Estimates, from a fitted model

For each compound: ML-estimated polycrystalline shear modulus [GPa]; ML-estimated atomic volume Ω [Å³]
Ho10Al3Co = 31, 26.1
Mg2TeO4 (R-3, rhombohedral) = 39, 13.24
SmCo2Pb2 = 31, 20.8
Mn5Si0.24P0.76B2 = 120, 10.06
Si0.38Pb0.62 = 19, 30.4
TmOF = 74, 12.67
Be0.9Pt0.1 = 120, 8.68
AgH = 19, 11.25